Values estimated by a neural network for known or invented materials (not calculations):

Calculations on rhombohedral Bi2GeTe4(0001) on a rhombohedral InSe(0001) substrate with ML-r2SCAN+rVV10 with HSE06 band edges yield a VBM of Bi2GeTe4 relative to InSe of 0.5 eV.

With ML-r2SCAN+rVV10 with HSE06 band edges, we obtain for cubic BaZrO3(100) on a tetragonal SnO2(110) substrate, fit 4 a VBM of BaZrO3 relative to SnO2 of 0.8 eV.

Calculations on pyroxene-type BiGaO3(001) on a hexagonal MoTe2(0001) substrate with ML-r2SCAN+rVV10 with HSE06 band edges yield a VBM of BiGaO3 relative to MoTe2 of -1.9 eV.

Calculations on tetragonal BiOCl(001) on a zinc-blende AlSb(111)A substrate, fit 2 with ML-r2SCAN+rVV10 with HSE06 band edges yield a VBM of BiOCl relative to AlSb of -3.5 eV.

With ML-r2SCAN+rVV10 with HSE06 band edges, we obtain for tetragonal Cu2HgGeS4(110) on a cubic ScPdSb(100) substrate a VBM of Cu2HgGeS4 relative to ScPdSb of -1.0 eV.

With ML-r2SCAN+rVV10 with HSE06 band edges, we obtain for tetragonal AlGaAs2(100) [zincblende (110)] on an orthorhombic Te2SO7(110) substrate, fit 4 a VBM of AlGaAs2 relative to Te2SO7 of 2.6 eV.

Calculations on P2/c GdTaO4(11-1) on I-42d CuInS2(110) with ML-r2SCAN+rVV10 with HSE06 band edges (remark: 4f levels left out) yield a VBM of GdTaO4 relative to CuInS2 of -2.8 eV.

With ML-r2SCAN+rVV10 with HSE06 band edges, we obtain for cubic BAs(111)B on a trigonal Se(10-10) substrate a VBM of BAs relative to Se of 0.2 eV.

With ML-r2SCAN+rVV10 with HSE06 band edges, we obtain for fluorite CaF2(111) on a tetragonal ZnSnAs2(110) substrate a VBM of CaF2 relative to ZnSnAs2 of -5.5 eV.

With ML-r2SCAN+rVV10 with HSE06 band edges, we obtain for cubic KMgF3(100) on a cubic ZrO2(111) substrate a VBM of KMgF3 relative to ZrO2 of -2.1 eV.

With ML-r2SCAN+rVV10 with HSE06 band edges, we obtain for orthorhombic RuP2(010) on a tetragonal Zr3GeO8(103) substrate, fit 2 a VBM of RuP2 relative to Zr3GeO8 of 2.7 eV.

With ML-r2SCAN+rVV10 with HSE06 band edges, we obtain for zircon-type YVO4(100) on a tetragonal BaTiO3(100) substrate a VBM of YVO4 relative to BaTiO3 of -1.0 eV.

With ML-r2SCAN+rVV10 with HSE06 band edges, we obtain for Cccm SrGa2Te4(010) on Pnma SrSnO3(010), fit 2 a VBM of SrGa2Te4 relative to SrSnO3 of 2.3 eV.

Calculations on C2/m Zn2V2O7(021) on P63/mmc CuScO2(11-20) with ML-r2SCAN+rVV10 with HSE06 band edges yield a VBM of Zn2V2O7 relative to CuScO2 of -2.2 eV.

With ML-r2SCAN+rVV10 with HSE06 band edges, we obtain for Pnnm OsP2(101) on Pmc21 InGaN2(100) [wurtzite (11-20)] a VBM of OsP2 relative to InGaN2 of 1.1 eV.

Calculations on cubic InAs(110) on a fluorite CaF2(110) substrate, fit 2 with ML-r2SCAN+rVV10 with HSE06 band edges yield a VBM of InAs relative to CaF2 of 5.2 eV.

Calculations on cubic MgAl2O4(110) on a trigonal BeF2(10-11) substrate with ML-r2SCAN+rVV10 with HSE06 band edges yield a VBM of MgAl2O4 relative to BeF2 of 3.4 eV.

With ML-r2SCAN+rVV10 with HSE06 band edges, we obtain for tetragonal Bi2O2Se(103) on a zinc-blende AlSb(110) substrate a VBM of Bi2O2Se relative to AlSb of -1.1 eV.

Calculations on cubic InP(111)A on an orthorhombic Ag2O3(110) substrate with ML-r2SCAN+rVV10 with HSE06 band edges yield a VBM of InP relative to Ag2O3 of 0.9 eV.

With ML-r2SCAN+rVV10 with HSE06 band edges, we obtain for P21/m HfS3(001) on P63/mmc MoSe2(0001), fit 2 a VBM of HfS3 relative to MoSe2 of -1.3 eV.

Calculations on half-Heusler TmNiSb(100) on a monoclinic SrBi2O4(100) substrate, fit 2 with ML-r2SCAN+rVV10 with HSE06 band edges (remark: 4f levels left out) yield a VBM of TmNiSb relative to SrBi2O4 of 3.1 eV.

Calculations on tetragonal Ba2HfS4(110) on a rhombohedral RbErS2(10-14) substrate with ML-r2SCAN+rVV10 with HSE06 band edges (remark: 4f levels left out) yield a VBM of Ba2HfS4 relative to RbErS2 of -0.2 eV.

Calculations on P42/mnm MgF2(100) on P-43m Cu3VS4(110) with ML-r2SCAN+rVV10 with HSE06 band edges yield a VBM of MgF2 relative to Cu3VS4 of -5.8 eV.

With ML-r2SCAN+rVV10 with HSE06 band edges, we obtain for monoclinic Ga2Se3(010) on a tetragonal CuInS2(110) substrate a VBM of Ga2Se3 relative to CuInS2 of -0.4 eV.